Surrogate-model predictions

* polar orthorhombic HfO2 (Pca21), first-neighbour pair formed by I at a site normally held by O and substitutional F on the O site: ML-estimated HSE06 pair binding energy for a Fermi level at the conduction band's bottom 1.01 eV
* anatase TiO2, Mg on Ti's site next to Nb on Ti's site: estimated HSE06 fixed-charge binding energy (q = +2) 0.05 eV
* hafnon, HfSiO4, complex of a single In atom replacing Si and one Sn atom in place of a host Si atom at nearest-neighbour separation: ML-HSE06 (remark: shallow levels aren't counted) transition level above valence band (0/-1) 0.88 eV
* silicon, N on Si's site next to interstitial Si: estimated HSE06 binding energy (positive if they attract) (N_Si(0) + Si_i(+1) → N_Si–Si_i(+1)) 3.59 eV
* Hf0.5Zr0.5O2 in hafnia's polar orthorhombic form, with Hf and Zr in alternate (001) planes, F on O's site next to Zn on Hf's site: surrogate HSE06 (remark: shallow levels aren't counted) 0/-1 level, VBM-referenced 0.96 eV
* fluorite CaF2, one N atom in place of a host F atom in the first coordination shell of the N_F substitutional defect: surrogate HSE06 energy released by the reaction N_F(+1) + N_F(+1) → N_F–N_F(+2) 3.45 eV
* 3C-SiC, single Al atom replacing Si in the first coordination shell of one Cu atom in an interstitial position: ML-HSE06 pair binding energy for a Fermi level at the valence band's top 0.63 eV
* α-Al2O3, vacancy of Al next to a vacancy of Al: ML-HSE06 (remark: shallow levels aren't counted) ε(0/-1) − E_V 1.6 eV
* β-Ga2O3, Be substituting for Ga as a nearest neighbour of As substituting for Ga: ML-estimated HSE06 complex binding energy for total charge +1 0.98 eV
* hexagonal La2O3, vacancy left by a missing La atom immediately neighbouring Na substituting for La: ML-predicted HSE06 (remark: shallow levels aren't counted) -3/-5 level below the conduction band minimum 3.33 eV
* α-quartz SiO2, interstitial Si atom directly beside Al substituting for Si: ML-predicted HSE06 association energy for Al_Si(+1) + Si_i(+2) → Al_Si–Si_i(+3) 1.86 eV
* zinc-blende ZnSe, interstitial Pt atom with charge +1: estimated r2SCAN migration barrier 0.38 eV
* hexagonal GaN, one Sr atom in place of a host Ga atom as a nearest neighbour of one As atom in place of a host N atom: estimated HSE06 binding energy, neutral complex from neutral partners 0.32 eV
* zinc-blende InP (F-43m), Ga_In-Si_P complex: surrogate HSE06 binding energy (positive if they attract) (Fermi level at the conduction band's bottom) 0.13 eV
* monoclinic ZrO2 (P21/c), Ta on Zr's site next to Zn on Zr's site: ML-HSE06 (remark: shallow levels aren't counted) depth of the -1/-2 level below the CBM 0.22 eV
* wurtzite AlN (P63mc), substitutional Ca on the Al site adjacent to substitutional Mo on the Al site: ML-estimated HSE06 binding energy (positive if they attract) (Ca_Al(-1) + Mo_Al(+1) → Ca_Al–Mo_Al(0)) 0.68 eV
* bixbyite In2O3, Mo on In's site next to W on In's site: ML-predicted HSE06 binding energy with pair and constituents neutral -0.29 eV
* beta-Si3N4, Hf-on-Si substitution as a nearest neighbour of the Sr_Si substitutional defect: ML-estimated HSE06 binding energy (positive if they attract) (between neutral defects) 0.68 eV
* crystalline InGaZnO4, with Ga and Zn ordered in rows, lithium atom occupying a zinc site beside barium substituting for indium: ML-HSE06 binding energy when E_F lies at the conduction band's bottom -0.26 eV
* rhombohedral LaAlO3 (R-3c), nearest-neighbor pair of substitutional sodium on the lanthanum sublattice and a silver atom occupying an aluminum site: ML-estimated HSE06 (remark: shallow levels aren't counted) -3/-4 charge-state transition energy above the VBM 2 eV
* zinc-blende GaSb, V_Ga defect in the first coordination shell of the La_Ga substitutional defect: surrogate HSE06 stabilization energy of the pair in La_Ga(0) + v_Ga(-3) → La_Ga–v_Ga(-3) 0.36 eV
* Si2N2O, Ba interstitial with charge +2, orthorhombic: surrogate r2SCAN rate-limiting migration barrier 1.23 eV
* wurtzite ZnO, +3 state of diffusing Pd interstitials: ML-predicted r2SCAN migration barrier 0.88 eV
* zinc-blende GaAs, substitutional titanium on the gallium sublattice paired with a N_i interstitial: surrogate HSE06 binding energy in the neutral charge state 1.03 eV
* bixbyite Sc2O3, As on O's site next to interstitial Fe: ML-HSE06 (remark: shallow levels aren't counted) thermodynamic +3/+2 level above the valence band 2.04 eV
* rock-salt MgO, substitutional Mg on the O site as a nearest neighbour of substitutional Cd on the Mg site: ML-predicted HSE06 binding energy associated with Cd_Mg(0) + Mg_O(0) → Cd_Mg–Mg_O(0) 1.15 eV